- Zn(10-10)/ML Bi2Se3: ML-r2SCAN+rVV10 unrelaxed work of separation 0.42 J/m²
- monolayer HfS2 on Cu(110): ML-r2SCAN+rVV10 unrelaxed work of separation 1.13 J/m²
- Ru(0001)/ML SnSe2: ML-r2SCAN+rVV10 unrelaxed work of separation 5.22 J/m²
- Td-WTe2/ML BiOI: ML-r2SCAN+rVV10 unrelaxed work of separation 0.21 J/m²